These calculated values have been blurred a little, so none is exact.

What does approximate r2SCAN+rVV10 with HSE06 band edges give for the electron Schottky barrier of Fm-3m ScS(100) on Ibam SiSe2(010) (remark: this method failed a lab check: a barrier's change between two metals on one substrate)? 0.18 eV.
The value we adopt for the approximate r²SCAN E_seg (from bulk Si) of the Si0.5Ge0.5/Si(001) heterojunction with Tl on an interfacial Ge or Si site (1.69 x 10^14 cm^-2) (remark: the alloy is an ordered stand-in) is -0.3 eV.
The table lists the approximate r²SCAN segregation energy from bulk GaAs for O in place of As at the interface of In0.25Ga0.75As on GaAs(001) (1.56×10¹⁴ per cm²) as -0.32 eV.
When crystalline Mo3HfC4 on amorphous Al2O3 with 4.5 O/nm² between them (remark: a learned potential made the glass) is treated with approximate r²SCAN, the ideal work of separation with unrelaxed surfaces is 2.16 J/m2.
The entry for In_{i} diffusion in bulk 2H-WSe2 (singly positive) (remark: r2SCAN's barrier changed by -0.24 eV from the smaller supercell to the larger, so it may not be converged in the cell's size) records the approximate HSE (0 0 1) in-plane migration barrier as about 1.6 eV.
The approximate r2SCAN with HSE06 band edges value of the electron Schottky barrier for PdSi on a GaP(100) substrate (remark: this method failed a lab check: a barrier's change between two contacts on one III–V crystal; this method failed a lab check: a barrier's change between two nitrides or other such compounds on Si or Ge) is about 1.36 eV.
If you need the upper limit of the migration energy for three-dimensional diffusion for P_{i} diffusion in wurtzite BeO (net charge +5) (remark: In r2SCAN another form that isn't compact lies up to 0.1 eV below the one that the barrier counts from), approximate r²SCAN gives 3.77 eV.
Note on the P-for-Si substitution at plane 5, site 2 (4-fold coordinated by Si) in a-Ti0.33Si0.67-on-Si contact sample 1: E_seg relative to the bulk with approximate r2SCAN (VASP, relaxed, force limit: 0.015, k points: 4) is -0.6 eV.
The predicted band offset VBM(Zn0.1875Cd0.8125Se) − VBM(In0.125Ga0.875Sb) for the ZnxCd1−xSe (x = 0.1875)/InxGa1−xSb (x = 0.125) heterojunction on InAs(110), using approximate HSE06 + SOC, is -1.5 eV.
The predicted work of separation without relaxation for the Ru(11-20)/ML GaS contact, using approximate r2SCAN+rVV10, is about 1.5 J/m2.
Q: What is the approximate HSE metastable Ec − ε(2+/+) for an O–Ge defect pair (O_{N}–Ge_{Al}) in wurtzite AlN? A: 3.2 eV.
The approximate HSE number for the complex binding energy for neutral pair from neutral constituents (energy cost of separating the pair) of a Li–F defect pair (Li_{Be}–F_{O}) in alpha-BeO is about 8.1 eV.
